Surrogate-model predictions

We ran ML-estimated HSE on the Be–vacancy complex (Be_i–V_O) in N2 O1 Si2 (No. 36) (remark: shallow levels aren't counted) and found that its transition level above valence band (-1/-2) is 6.01 eV.

We ran ML-estimated HSE on the Ni–vacancy complex (Ni_i–V_Mg) in rock-salt MgO (remark: shallow levels aren't counted) and found that its transition level above valence band (+3/+2) is 0.03 eV.

When the Li–Mg complex (Li_i–Mg_C) in C (No. 227) is calculated with ML-estimated HSE (remark: shallow levels aren't counted), the transition level above valence band (+1/0) is 1.39 eV.

When the F–Cr complex (F_i–Cr_i) in cubic BAs is calculated with ML-HSE (remark: shallow levels aren't counted), the transition level above valence band (0/-1) is 1.7 eV.

When the Co–vacancy complex (Co_i–V_Ga) in zinc-blende GaAs is calculated with surrogate HSE (remark: shallow levels aren't counted), the transition level above valence band (-1/-2) is 0.37 eV.

When the Li–In complex (Li_Ga–In_Ga) in β-Ga2O3 (No. 12) is calculated with ML-predicted HSE (remark: shallow levels aren't counted), the transition level above valence band (0/-1) is 1.36 eV.

We ran ML-estimated HSE on Si on Ga's site next to a vacancy of Ga in InGaZnO4 (P2/m) (an ordered alloy) (remark: shallow levels aren't counted) and found that its transition level above valence band (+1/-2) is 1.38 eV.

We ran ML-HSE on the Na–vacancy complex (Na_i–V_Hf) in Hf1 O2 (No. 29) (remark: shallow levels aren't counted) and found that its transition level above valence band (-1/-3) is 1.74 eV.

We ran ML-predicted HSE on Ni on Al's site next to Sc on Al's site in alpha-Al2O3 (R-3c) (remark: shallow levels aren't counted) and found that its transition level above valence band (-2/-3) is 7.56 eV.

We ran estimated HSE on the N–Cd complex (N_i–Cd_Al) in wurtzite AlN (remark: shallow levels aren't counted) and found that its transition level above valence band (+1/0) is 1.2 eV.

When the Cu–C complex (Cu_i–C_i) in diamond cubic Si (No. 227) is calculated with ML-predicted HSE (remark: shallow levels aren't counted), the transition level above valence band (+1/0) is 0.45 eV.

When B on Mo's site next to Re on Mo's site in 2H-MoS2 (P63/mmc) is calculated with estimated HSE (remark: shallow levels aren't counted), the transition level above valence band (-1/-2) is 0.97 eV.

When the N–As complex (N_O–As_Hf) in ordered Hf0.5Zr0.5O2 (No. 7) (ordered alloy) is calculated with ML-estimated HSE (remark: shallow levels aren't counted), the transition level above valence band (+4/+2) is 1.76 eV.

We ran surrogate HSE on In on C's site next to Sc on Si's site in 4H-SiC (P63mc) (remark: shallow levels aren't counted) and found that its transition level above valence band (0/-1) is 1.67 eV.

We ran ML-estimated HSE on the C–C complex (C_i–C_i) in β-Si3N4 (remark: shallow levels aren't counted) and found that its transition level above valence band (-2/-4) is 5.55 eV.

We ran ML-predicted HSE on the Si–S complex (Si_O–S_O) in baddeleyite (ZrO2) (remark: shallow levels aren't counted) and found that its transition level above valence band (+8/+6) is 1 eV.

We ran ML-estimated HSE on P on N's site next to interstitial Co in wurtzite GaN (P63mc) (remark: shallow levels aren't counted) and found that its transition level above valence band (+3/+2) is 0.33 eV.

We ran estimated HSE on the Zr–Li complex (Zr_B–Li_B) in h-BN (remark: shallow levels aren't counted) and found that its transition level above valence band (+1/0) is 1.58 eV.

When Zn on Y's site next to a vacancy of O in cubic Y2O3 (Ia-3) is calculated with surrogate HSE (remark: shallow levels aren't counted), the transition level above valence band (+2/+1) is 0.64 eV.

We ran surrogate HSE on C on O's site next to a vacancy of Si in alpha-quartz SiO2 (P3221) (remark: shallow levels aren't counted) and found that its transition level above valence band (-2/-3) is 6.82 eV.

We ran ML-estimated HSE on Ta on La's site next to interstitial O in hexagonal La2O3 (P-3m1) (remark: shallow levels aren't counted) and found that its transition level above valence band (+2/0) is 1.81 eV.

When the N–As complex (N_O–As_Zn) in wurtzite ZnO is calculated with ML-estimated HSE (remark: shallow levels aren't counted), the transition level above valence band (+2/+1) is 1.67 eV.

We ran surrogate HSE on the Fe–Mg complex (Fe_i–Mg_Ga) in zinc-blende GaP (No. 216) (remark: shallow levels aren't counted) and found that its transition level above valence band (0/-1) is 1.58 eV.

When the Ga–B complex (Ga_W–B_W) in 2H-WSe2 is calculated with estimated HSE (remark: shallow levels aren't counted), the transition level above valence band (0/-1) is 0.36 eV.

When the vacancy–Li complex (V_O–Li_In) in cubic In2O3 is calculated with ML-predicted HSE (remark: shallow levels aren't counted), the transition level above valence band (+1/0) is 0.68 eV.

When the P–As complex (P_In–As_P) in cubic InP (No. 216) is calculated with surrogate HSE (remark: shallow levels aren't counted), the transition level above valence band (+1/0) is 0.85 eV.

When the Sn–Li complex (Sn_Sc–Li_Sc) in bixbyite Sc2O3 is calculated with ML-HSE (remark: shallow levels aren't counted), the transition level above valence band (+1/-1) is 0.97 eV.

We ran ML-HSE on the Co–vacancy complex (Co_i–V_S) in zinc-blende ZnS (remark: shallow levels aren't counted) and found that its transition level above valence band (0/-1) is 2.55 eV.

When the Li–Ga complex (Li_i–Ga_Zr) in O4 Si1 Zr1 (No. 141) is calculated with estimated HSE (remark: shallow levels aren't counted), the transition level above valence band (0/-2) is 5.67 eV.

When the Sb–S complex (Sb_Sn–S_O) in rutile SnO2 is calculated with ML-predicted HSE (remark: shallow levels aren't counted), the transition level above valence band (+5/+3) is 0.57 eV.

We ran ML-estimated HSE on S on O's site next to Zn on Be's site in wurtzite BeO (P63mc) (remark: shallow levels aren't counted) and found that its transition level above valence band (0/-2) is 8.12 eV.

We ran surrogate HSE on Sn on In's site next to interstitial Cl in CuAu-I ordered InGaAs2 (P-4m2) (an ordered alloy) (remark: shallow levels aren't counted) and found that its transition level above valence band (+2/0) is 0.1 eV.